Estimates for ideal, clean interfaces

At the surrogate r²SCAN+rVV10 level, P6/mmm TiB2(10-12) on Fm-3m ErAs(100) shows a work of separation W_sep of 2.07 J/m².
At the surrogate r²SCAN+rVV10 level, cubic LaSn3 (110)/cubic ZnSe (110) (remark: this method failed a lab check: work of separation) shows a work of separation W_sep of 0.77 J/m².
At the surrogate r²SCAN+rVV10 level, trigonal HfS2 (0001)/hexagonal YCuO2 (11-20) shows a work of separation W_sep of 0.59 J/m².
According to surrogate r²SCAN+rVV10, MAX-phase Zr2InN (10-10)/α-Ti2Se (100) has a work of separation W_sep of 2.59 J/m².
According to surrogate r²SCAN+rVV10, rock-salt HoS (100)/cubic C (100) (remark: this method failed a lab check: work of separation) has a work of separation W_sep of 2.14 J/m².
At the surrogate r²SCAN+rVV10 level, R-3m Ti8C5(01-12) on I-42m Cu2HgSiTe4(001) (remark: this method failed a lab check: work of separation) shows a work of separation W_sep of 2.01 J/m².
At the surrogate r²SCAN+rVV10 level, B2 YAg (100)/tetragonal TmOI (001) (remark: this method failed a lab check: work of separation) shows a work of separation W_sep of 1.01 J/m².
At the surrogate r²SCAN+rVV10 level, fcc Pt (100)/orthorhombic Mo2C (101) shows a work of separation W_sep of 4.76 J/m².
According to surrogate r²SCAN+rVV10, hexagonal NbN (10-11)/D0a TaNi3 (010) has a work of separation W_sep of 4.3 J/m².
According to surrogate r²SCAN+rVV10, GaSe (0001) (P63/mmc)/cubic TbNiSb (100) has a work of separation W_sep of 0.61 J/m².
At the surrogate r²SCAN+rVV10 level, fcc Au (100)/rock-salt LiI (110) (remark: this method failed a lab check: work of separation) shows a work of separation W_sep of 0.62 J/m².
At the surrogate r²SCAN+rVV10 level, trigonal Sc2C (10-10)/cementite-type Cr3C (010) shows a work of separation W_sep of 3.66 J/m².
At the surrogate r²SCAN+rVV10 level, orthorhombic ZrGe2 (010)/tetragonal BaSrTi2O6 (110) [perovskite (100)] (remark: this method failed a lab check: work of separation) shows a work of separation W_sep of 2.73 J/m².
According to surrogate r²SCAN+rVV10, Pnma Co2Si(101) on P4/mbm Ta3B2(111) has a work of separation W_sep of 5.46 J/m².
At the surrogate r²SCAN+rVV10 level, cubic Cu3Au (100)/tetragonal HfO2 (100) (remark: this method failed a lab check: work of separation) shows a work of separation W_sep of 1.43 J/m².
According to surrogate r²SCAN+rVV10, Ni(111) on LaPO4(001) (monazite structure) (remark: this method failed a lab check: a work of adhesion's change between two substrates) has a work of separation W_sep of 0.94 J/m².
At the surrogate r²SCAN+rVV10 level, bcc Ta (110)/tetragonal LuPO4 (110) (remark: this method failed a lab check: work of separation) shows a work of separation W_sep of 1.41 J/m².
According to surrogate r²SCAN+rVV10, orthorhombic Ru5Si3 (010)/scheelite CaWO4 (001) (remark: this method failed a lab check: work of separation) has a work of separation W_sep of 1 J/m².
At the surrogate r²SCAN+rVV10 level, orthorhombic LaYO3 (100)/tetragonal InGaAs2 (100) [zincblende (110)] shows a work of separation W_sep of 1.41 J/m².
According to surrogate r²SCAN+rVV10, monoclinic Co2Al9 (001)/hexagonal BaAgP (10-10) (remark: this method failed a lab check: work of separation) has a work of separation W_sep of 1.51 J/m².
According to surrogate r²SCAN+rVV10, orthorhombic FeAl6 (100)/cubic RbCaF3 (110) (remark: this method failed a lab check: work of separation) has a work of separation W_sep of 1 J/m².
At the surrogate r²SCAN+rVV10 level, rhombohedral NiS (11-20)/tetragonal Sr2ZnN2 (001) (remark: this method failed a lab check: work of separation) shows a work of separation W_sep of 1.12 J/m².
At the surrogate r²SCAN+rVV10 level, hexagonal Zr5Al3C (10-10)/tetragonal Si3Ge (210) [diamond structure (310)] (remark: this method failed a lab check: work of separation) shows a work of separation W_sep of 3.13 J/m².
According to surrogate r²SCAN+rVV10, tetragonal PdHg (101)/zircon-type HfSiO4 (100) (remark: this method failed a lab check: work of separation) has a work of separation W_sep of 0.58 J/m².
According to surrogate r²SCAN+rVV10, tetragonal TaP (101)/fcc Au (100) has a work of separation W_sep of 2.8 J/m².
According to surrogate r²SCAN+rVV10, P63/m PrBr3(10-10) on R-3m Ba2PCl(0001) has a work of separation W_sep of 0.56 J/m².
According to surrogate r²SCAN+rVV10, orthorhombic VB (111)/D0a TaNi3 (100) has a work of separation W_sep of 4.7 J/m².
At the surrogate r²SCAN+rVV10 level, P-3m1 ZrS2(0001) on Fd-3m Ge(111) shows a work of separation W_sep of 0.62 J/m².
At the surrogate r²SCAN+rVV10 level, I4/mmm TiAl3(001) on I-42d CuInS2(101) (remark: this method failed a lab check: work of separation) shows a work of separation W_sep of 2.17 J/m².
At the surrogate r²SCAN+rVV10 level, C15 ZrW2 (100)/C49 ZrSi2 (010) shows a work of separation W_sep of 5.34 J/m².
According to surrogate r²SCAN+rVV10, Pnma ScAlO3(100) on F-43m LiZnN(110) has a work of separation W_sep of 1.9 J/m².
According to surrogate r²SCAN+rVV10, CuPd(110) on Ti-ended Ti2AlC(0001) (211 MAX structure) (remark: this method has passed no lab check, and failed one on pairs that react) has a work of separation W_sep of 4.83 J/m².